# A fitted model's guesses for known or invented materials

Ca1 O6 Pd1 Sc2 [R3, No. 146]; ML-HSE06; predicted bandgap energy 3.4 eV
Gd1 I2 S2 Sc1 [Pmm2, No. 25]; ML-HSE06; predicted bandgap energy 3.0 eV
Bi2 Cd1 Se4 [Fd-3m, No. 227]; ML-HSE06; predicted bandgap energy 1.2 eV
Ga4 Se1 Te3 [P63/mmc, No. 194]; ML-HSE06; predicted bandgap energy 1.0 eV
I5 Mn1 Na1 [P-1, No. 2]; ML-HSE06; predicted bandgap energy 0.0 eV
Au1 Mg1 Rb1 Te2 [Cmme, No. 67]; ML-HSE06; predicted bandgap energy 2.5 eV
K2 O9 Ti3 Zr1 [P63/m, No. 176]; ML-HSE06; predicted bandgap energy 5.3 eV
LiSrVO4 (lithium strontium vanadate) [Cmcm, No. 63]; ML-HSE06; predicted bandgap energy 5.1 eV
NaMo2(PO4)3 [C2/c]; ML-HSE06; predicted bandgap energy 1.6 eV
As2 B1 La1 [I-42d, No. 122]; ML-HSE06 with spin-orbit coupling; predicted bandgap energy 0.1 eV
Cs4 Na2 Nb1 Np3 O14 [C2/c, No. 15]; ML-HSE06; predicted bandgap energy 3.1 eV
LiYZr2N4 [R-3m]; ML-HSE06; predicted bandgap energy 2.0 eV
Hf14SrPdO32 [P1]; ML-HSE06; predicted bandgap energy 1.7 eV
Al1 Ga3 Na1 O7 [Cmc21, No. 36]; ML-HSE06; predicted bandgap energy 3.5 eV
Ag2 B1 Cu2 Ni1 S6 [I222, No. 23]; ML-HSE06; predicted bandgap energy 0.0 eV
BaYTlTiO6 [Cm]; ML-DD-RSH-CAM with spin-orbit coupling; predicted bandgap energy 4.0 eV
Li7 P4 Ta1 [P-43m, No. 215]; ML-HSE06; predicted bandgap energy 2.3 eV
At1 O8 S2 Tl1 [C2/m, No. 12]; ML-HSE06; predicted bandgap energy 4.0 eV
Ho1 O6 Ra2 Ta1 [C2, No. 5]; ML-HSE06 (remark: 4f levels left out); predicted bandgap energy 5.0 eV
Mn3TiSe6 [R3]; ML-HSE06; predicted bandgap energy 0.0 eV
Al1 Mn2 O4 [Pnma, No. 62]; ML-HSE06; predicted bandgap energy 1.5 eV
Br4 I3 O1 V3 [Cm, No. 8]; ML-HSE06; predicted bandgap energy 1.5 eV
Tl2Ga2Si18Se4S35 [Cmcm]; ML-HSE06; predicted bandgap energy 3.0 eV
BH7C7SBrO4 [P-1, No. 2]; ML-HSE06; predicted bandgap energy 3.6 eV
Au1 S2 Y4 [Cmcm, No. 63]; ML-HSE06; predicted bandgap energy 0.0 eV
K1 Mn1 O6 Sr1 W1 [P1, No. 1]; ML-HSE06; predicted bandgap energy 2.1 eV
Ac2 Ga1 Na1 Se5 [I4/mcm, No. 140]; ML-HSE06; predicted bandgap energy 1.7 eV
Cu3PN2S2 [C2]; ML-HSE06; predicted bandgap energy 2.2 eV
RbHf2N3 [I4/mmm]; ML-HSE06; predicted bandgap energy 2.4 eV
BaNbVO6 [Pmc21]; ML-GW (G0W0@r2SCAN); predicted bandgap energy 4.1 eV
W3SI3Br4 [P3m1]; ML-HSE06; predicted bandgap energy 1.9 eV
BaSr3Si4B8O24 [C2/c]; ML-HSE06; predicted bandgap energy 7.2 eV